Neural-network predictions.

When RbSeH·H2O (space group Cmc2_1) is calculated with ML-r²SCAN+rVV10, the elastic shear modulus is 6.9 GPa.
We ran ML-HSE06+SOC on a Cd0.9375Mg0.0625S0.5625Te0.4375/In0.0625Al0.75Ga0.1875Sb heterostructure on a (001) InP substrate (remark: this method failed a lab check) and found that its conduction-band offset (second layer minus the first layer) is 0.73 eV.
We ran ML-r²SCAN+rVV10 with HSE06 band edges on the Li(110)/orthorhombic perovskite-type NaTaO3(120) interface and found that its E_c − E_F at the interface is -0.29 eV.
We ran ML-r²SCAN+rVV10 on Pnma NiSi(111) grown on I-43d Cu15Si4(110) (remark: this method failed a lab check) and found that its separation work is 3.36 J m⁻².
When Y5Si2Pt (space group P2_1/c) is calculated with ML-DFT-r2SCAN, the plasma energy ħω_p is 1.49 eV.
We ran ML-r²SCAN+D3 on non-crystalline Ga13Si9As13Se65 (at.%) (remark: a learned potential made the glass) and found that its energy of formation per atom is -0.30 eV/atom.
When Hg3TiO2F6 (space group P-3m1) is calculated with ML-r²SCAN+rVV10, the average electron effective mass is 0.68 m₀.
When a β-Al0.5In0.25Ga1.25O3/β-Al0.5Ga1.5O3 heterostructure on a (001) β-AlGaO3 substrate is calculated with an ML model of a dielectric-dependent hybrid+SOC (remark: this method failed a lab check), the conduction-band offset (second layer minus the first layer) is 0.28 eV.
When a Zn0.25Cd0.75Te/Cd0.1875Mg0.8125Se0.1875Te0.8125 heterostructure on a (001) CdTe substrate is calculated with ML-HSE06+SOC (remark: this method failed a lab check), the conduction-band offset (second layer minus the first layer) is 0.51 eV.
When Zr3BN5(001) surface (space group P2/m) is calculated with ML-DFT-r2SCAN, the surface energy per unit area is 1.15 J m⁻².
We ran ML-r²SCAN+rVV10 on Sr5Nd3ZrBeTe12 (space group P-6m2) (remark: 4f levels left out) and found that its estimated band-gap energy is 0.00 eV.
When non-crystalline Si20N21O59 (at.%, mass density 2.851 g cm⁻³) is calculated with ML-r²SCAN+rVV10 (remark: a learned potential made the glass), the elastic modulus is 188 GPa.